Output of a DFT surrogate for known or invented materials

- KLi3Se6Zr2 (space group C2/m, No. 12): ML-r2SCAN+rVV10 effective mass of electrons 0.88 m_0
- C13H9IO (space group P-1, No. 2): ML-r2SCAN+rVV10 effective mass of electrons 5.3 m_0
- As2F7HfPr3 (space group R3m, No. 160): ML-DFT (r2SCAN) effective mass of electrons 0.60 m_0
- GaLi9N9Ta3 (space group P-3m1, No. 164): ML-DFT (r2SCAN) effective mass of electrons 0.65 m_0
- B36MgN36 (space group P-3m1, No. 164): ML-r2SCAN+rVV10 effective mass of electrons 0.69 m_0
- GeSe3Tl (space group Aea2, No. 41): ML-r2SCAN+rVV10 effective mass of electrons 0.67 m_0
- Ba6Fe2O9 (space group P1, No. 1): ML-r2SCAN, without spin-orbit coupling, over all directions effective mass of electrons 3.3 m_0
- BiCu2S4Sb (space group Pmn2_1, No. 31): ML-DFT (r2SCAN) effective mass of electrons 0.54 m_0
- InS6Y3 (space group Cmc2_1, No. 36): ML-DFT (r2SCAN) effective mass of electrons 1.01 m_0
- C10H11N3O3 (space group P-1): ML-r2SCAN+rVV10 effective mass of electrons 6.9 m_0
- Ca2Cl12CsMn2Sc (space group P312, No. 149): ML-r2SCAN+U effective mass of electrons 20.1 m_0
- Ba4BiFeNp2O12 (space group P1, No. 1): ML-DFT (r2SCAN) effective mass of electrons 12.2 m_0
- Cr2Si6W (space group C222, No. 21): ML-DFT (r2SCAN) effective mass of electrons 0.78 m_0
- K2NiO6Sn2 (space group C222_1, No. 20): ML-DFT (r2SCAN) effective mass of electrons 0.40 m_0
- C7H6HgI2N2 (space group P2_1/c, No. 14): ML-DFT (r2SCAN) effective mass of electrons 2.73 m_0
- MgO8Te3 (space group C2/c, No. 15): ML-DFT (r2SCAN) effective mass of electrons 0.84 m_0